The following values are all machine-learning estimates of the named functional's results, rather than calculations or measurements. Some random noise has been added.

According to surrogate HSE06, the vacancy-dopant cluster binding energy (amount by which the neutral cluster lies below all its isolated neutral parts) for the SZn2V complex in silicon equals 6.4 eV.
Q: What is the surrogate HSE06 binding energy (neutral pair relative to its separate neutral parts, positive if bound) for Ga2O3 (C2/m) with the Li_i defect sitting right next to Mn occupying one Ga site? A: 0.7 eV.
The surrogate r2SCAN+rVV10 functional places the relaxed separation work for the Ni(111)/RuO2(100) (rutile structure) interface with 9.0 atoms of F per square nanometre (remark: this method has passed no lab check, and failed one on pairs that react) at 1.5 J/m².
Next is Ag(111) on ζ-Fe2N-type W2C(101) with Ti impurities at 3.5e14 cm⁻² trapped beneath the film (remark: this method has passed no lab check, and failed one on pairs that react), where surrogate r2SCAN+rVV10 puts the interfacial work of separation (both surfaces relaxed, impurity retained by the one that binds it more strongly) at 2.8 J/m².
This section concerns the Ru interstitial at the Nb (bcc)/Si(001) interface (remark: an idealized interface), whose segregation energy (final minus initial energy as the dopant leaves the semiconductor interior for the best interface site) in surrogate r2SCAN is -2.25 eV.
For the Pd_i defect where BaGe (relaxed from COD 2311050) meets Si(111) (remark: an idealized interface), the segregation energy (energy change on moving the dopant from inside the semiconductor to its most stable interface site) at the surrogate r2SCAN level of theory is -1.62 eV.
According to surrogate HSE06, the binding energy for the first-neighbour pair formed by Ru occupying one Si site and Y occupying one Si site in silicon (remark: all defects neutral) equals 1.8 eV.
The surrogate r2SCAN value of the dopant segregation energy for substitutional As located at the Si(110)/Ru (hcp) boundary (remark: an idealized interface) is about -0.7 eV.
The surrogate r2SCAN+rVV10 value of the film-substrate work of separation (including relaxation, with the impurity remaining on the surface where it is more stable) for the interface between Cu(111) and Fe2P-type Pd2Si(10-11) containing a sheet density of 1.2e15 F atoms per cm² (remark: this method has passed no lab check, and failed one on pairs that react) is 0.90 J/m².
The surrogate HSE06 prediction for the interstitial-to-cluster binding energy of the defect in germanium made by adding an extra Mn atom between lattice sites to a vacancy whose nearest neighbours include four Bi (remark: all defects neutral) is 0.8 eV.
